According to ML-r²SCAN, a (310)-oriented surface of cubic Cs4SnF3 in #217 has an E_surf of 0.2 J/m².

At the ML-GGA-PBEsol level, the (10-10) surface of Sc3CoGa5 in P-62m shows an E_surf of 1.6 J/m².

At the ML-r2SCAN+rVV10 level, the (30-31) surface of CsTaTe3 in P63/mmc shows an E_surf of 0.2 J/m².

At the ML-r²SCAN level, the (110) surface of LiTa5Ru6 in Immm shows an E_surf of 2.6 J/m².

At the ML-r²SCAN level, a (10-13)-oriented surface of hexagonal NbRuGa in #194 shows an E_surf of 2.0 J/m².

According to ML-r²SCAN, a (0001)-oriented surface of trigonal Mn2HfAl in #149 has an E_surf of 1.9 J/m².

According to ML-r²SCAN, a (001)-oriented surface of tetragonal Ti2WAu in #123 has an E_surf of 1.7 J/m².

At the ML-r²SCAN level, the (010) surface of WIr2 in Pmmn shows an E_surf of 3.2 J/m².

According to ML-r²SCAN, a (120)-oriented surface of triclinic Sr16Al15CO48 in #2 has an E_surf of 1.2 J/m².

According to ML-r²SCAN, a (111)-oriented surface of cubic MgPd6Cu in #225 has an E_surf of 1.4 J/m².

According to ML-r²SCAN, the (0001) surface of ZnCrTeO6 in P-31c has an E_surf of 0.6 J/m².

At the ML-r²SCAN level, a (011)-oriented surface of orthorhombic Ca8C14Se3N6 in #62 shows an E_surf of 0.6 J/m².

According to ML-r²SCAN, a (001)-oriented surface of monoclinic Y3VPd14Pt7 in #6 has an E_surf of 1.5 J/m².

According to ML-r²SCAN, a (001)-oriented surface of monoclinic Gd3AlNb4O12 in #6 has an E_surf of 1.5 J/m².

According to ML-r²SCAN, a (30-2)-oriented surface of triclinic Y10ScTa8Si5C16 in #2 has an E_surf of 1.6 J/m².

At the ML-r2SCAN+rVV10 level, a (10-14)-oriented surface of rhombohedral CsLaSe2 in #166 shows an E_surf of 0.4 J/m².

At the ML-r²SCAN level, the (10-10) surface of CePd2Pb in P63/mmc shows an E_surf of 1.1 J/m².

At the ML-r²SCAN level, a (100)-oriented surface of orthorhombic Mn3Re2TcO12 in #33 shows an E_surf of 0.9 J/m².

At the ML-r²SCAN level, a (310)-oriented surface of orthorhombic Na2ThMoO6 in #36 shows an E_surf of 0.5 J/m².

At the ML-r²SCAN level, a (210)-oriented surface of orthorhombic TiRhGa in #62 shows an E_surf of 1.7 J/m².

According to ML-r²SCAN, the (01-12) surface of Ta3OCl in R3c has an E_surf of 0.7 J/m².

At the ML-r²SCAN level, a (201)-oriented surface of orthorhombic RuIrCo in #62 shows an E_surf of 2.6 J/m².

According to ML-r²SCAN, the (112) surface of AcGe2 in I41/amd has an E_surf of 0.6 J/m².

At the ML-r²SCAN level, a (130)-oriented surface of beta-LaNiSb3 shows an E_surf of 0.8 J/m².

According to ML-r²SCAN, a (110)-oriented surface of monoclinic RbO3 (rubidium ozonide) in #14 has an E_surf of 0.2 J/m².

According to ML-r²SCAN, a (10-1)-oriented surface of triclinic ThSc3AlZn3HN7 in #2 has an E_surf of 1.1 J/m².

At the ML-r²SCAN level, a (112)-oriented surface of orthorhombic UTaSi in #62 shows an E_surf of 2.0 J/m².

According to ML-r²SCAN, the (001) surface of Tb2Ni2Mg in Immm has an E_surf of 1.2 J/m².

At the ML-r²SCAN level, a (001)-oriented surface of tetragonal Ti4Mn12As9N3 in #129 shows an E_surf of 0.6 J/m².

At the ML-r²SCAN level, a (001)-oriented surface of triclinic CsZn4Rh5S12 in #1 shows an E_surf of 0.4 J/m².

According to ML-r²SCAN, the (130) surface of MnFeSi in Cmcm has an E_surf of 1.8 J/m².

According to ML-r²SCAN, a (210)-oriented surface of cubic HfCo2Mg in #225 has an E_surf of 2.2 J/m².